Machine-learning estimates, not calculations

Within surrogate r2SCAN+rVV10, a film of orthorhombic scandium monosilicide (001) on tetragonal ditungsten boride (001) is found to have an ideal work of separation (W_sep) of 3.55 J/m^2.

Sr(001) on ZrO2(001) (baddeleyite structure) was studied in surrogate r2SCAN+rVV10 (remark: this method failed a lab check: a work of adhesion's change between two substrates), where its separation work equals 1.35 J/m^2.